Surrogate-model predictions

wurtzite AlN, Na substituting for Al paired with an extra, interstitial Li atom
functional: estimated HSE06
binding energy of the neutral pair: 5.63 eV

monoclinic ZrO2, Zr atom at an interstitial site beside Nb substituting for Zr
functional: ML-HSE06
binding energy for Nb_Zr(+1) + Zr_i(+4) → Nb_Zr–Zr_i(+5): -0.38 eV

α-quartz silicon dioxide, Re on the Si site next to an interstitial vanadium atom
functional: ML-predicted HSE06
binding energy (positive if they attract) (Re_Si(+1) + vanadium_i(+2) → Re_Si–vanadium_i(+3)): -1.44 eV

hexagonal La2O3 (P-3m1), Si substituting for O as a nearest neighbour of one Be atom in place of a host La atom
functional: ML-predicted HSE06
binding energy for E_F pinned at mid-gap: 3.22 eV

4H-SiC, single Sc atom replacing Si and one Ti atom in place of a host C atom side by side
functional: surrogate HSE06
binding energy (attraction positive) for Sc_Si(-1) + Ti_C(+1) → Sc_Si–Ti_C(0): 1.1 eV

bulk 2H-WS2, complex of an Al atom occupying a W site and Li substituting for W
functional: estimated HSE06
binding energy (positive if they attract) (Al_W(-1) + Li_W(0) + h⁺ → Al_W–Li_W(0)): 0.96 eV

rhombohedral LaAlO3, complex of Cu on the Al site and a Fe_La substitution
functional: surrogate HSE06
association energy for Cu_Al(-1) + Fe_La(0) → Cu_Al–Fe_La(-1): 0.49 eV

ZB InP, K_In-N_P pair
functional: ML-predicted HSE06
neutral binding energy: 0.91 eV

zinc-blende GaAs (F-43m), Ti_Ga substitutional defect and Si at a site normally held by Ga on neighbouring sites
functional: ML-HSE06
E_B (neutral): 0 eV

tetragonal SrTiO3, C substituting for Ti next to N in place of one O atom
functional: surrogate HSE06
association energy for C_Ti(0) + N_O(+7) → C_Ti–N_O(+7): 2.35 eV

rutile SnO2 (P42/mnm), nearest-neighbour configuration of Fe at a site normally held by Sn and Na on the Sn sublattice
functional: ML-estimated HSE06
pair binding energy for a Fermi level at mid-gap: 1.23 eV

rutile GeO2, interstitial Cl beside Zr on the Ge site
functional: ML-HSE06
binding energy of the complex formed via Zr_Ge(0) + Cl_i(+2) → Zr_Ge–Cl_i(+2): 0.46 eV

diamond cubic silicon (#227), complex formed by a bismuth substitutional and a vanadium interstitial defect
functional: ML-estimated HSE
binding energy (positive if they attract) (Bi_Si(0) + vanadium_i(0) → Bi_Si–vanadium_i(0)): 0.55 eV

zinc-blende GaSb (F-43m), nearest-neighbor pair of Te in place of one Sb atom and substitutional In on the Ga sublattice
functional: estimated HSE06
binding energy (positive if they attract) (In_Ga(0) + Te_Sb(+1) → In_Ga–Te_Sb(+1)): 0.09 eV

sinoite (Si2N2O), complex of a Zn_Si substitution and a H_i interstitial
functional: estimated HSE06
pair binding energy at total charge +1: 0.86 eV

HfZrO4 (Pc), complex of Al at a site normally held by Hf and Sc at a site normally held by Zr at nearest-neighbour separation, an ordered alloy
functional: ML-predicted HSE06
energy released by the reaction Al_Hf(0) + Sc_Zr(0) → Al_Hf–Sc_Zr(0): 1.12 eV

bixbyite Sc2O3, complex of sodium replacing a scandium atom and a beryllium interstitial
functional: surrogate HSE06
binding energy when E_F lies at mid-gap: 1.69 eV

crystalline InGaZnO4, with Ga and Zn ordered in rows, nearest-neighbour pair of a single Be atom replacing Ga and substitutional Re on the In site
functional: ML-predicted HSE06
binding energy (positive if they attract) (Fermi level at the valence band's top): 0.23 eV

beta-Ga2O3 (C2/m), first-neighbour pair formed by the C interstitial and an interstitial Fe atom
functional: ML-predicted HSE06
binding energy of the +1 complex: 0.55 eV

rock-salt MgO, substitutional C on the O sublattice next to substitutional Y on the Mg sublattice
functional: ML-HSE06
charge-conserving binding energy for C_O(+1) + Y_Mg(+1) → C_O–Y_Mg(+2): -0.16 eV

anatase TiO2, Be on Ti's site next to interstitial Li
functional: ML-predicted HSE06
binding energy at E_F = the conduction band's bottom: 0.78 eV

α-GaN, first-neighbour pair formed by substitutional Sb on the Ga site and substitutional C on the Ga site
functional: ML-predicted HSE06
binding energy evaluated at mid-gap: -0.37 eV

cubic BN, O on N's site next to interstitial Co
functional: ML-HSE06
neutral binding energy: 2.34 eV

wurtzite ZnO, 1NN complex of a single Sn atom replacing Zn with a single Li interstitial
functional: ML-estimated HSE06
pair binding energy (Sn_Zn(+2) + Li_i(+1) → Sn_Zn–Li_i(+3)): -0.95 eV

alpha-BeO, B in place of one Be atom paired with a Li_i interstitial
functional: ML-HSE06
neutral binding energy: 4 eV

fluorite CaF2, Se occupying one F site as a nearest neighbour of substitutional Cu on the Ca site
functional: ML-estimated HSE06
binding energy (positive if they attract) (Cu_Ca(0) + Se_F(+2) → Cu_Ca–Se_F(+2)): 2.23 eV

monoclinic HfO2, Cu atom at an interstitial site next to a Fe interstitial
functional: ML-predicted HSE06
energy released by the reaction Cu_i(+2) + Fe_i(+2) → Cu_i–Fe_i(+4): -0.58 eV

zinc-blende CdTe (F-43m), Y on the Cd sublattice in the first coordination shell of the Fe_Cd substitutional defect
functional: surrogate HSE06
binding energy evaluated at the conduction band's bottom: 0.12 eV

hafnon (HfSiO4), V_Si vacancy beside substitutional Nb on the Si sublattice
functional: ML-estimated HSE06
complex binding energy with E_F at the valence band's top: -0.05 eV

2H-MoS2 (P63/mmc), C_S-In_Mo complex
functional: surrogate HSE06
binding energy (positive if they attract) (C_S(0) + In_Mo(-2) → C_S–In_Mo(-2)): 0.36 eV

diamond-cubic Ge (Fd-3m), nearest-neighbor pair of a K atom at an interstitial site and Sn substituting for Ge
functional: surrogate HSE06
binding energy with pair and constituents neutral: 0.06 eV

α-Al2O3, Ga replacing an Al atom next to In substituting for Al
functional: ML-predicted HSE06
binding energy (positive if they attract) (Fermi level at the conduction band's bottom): -0.44 eV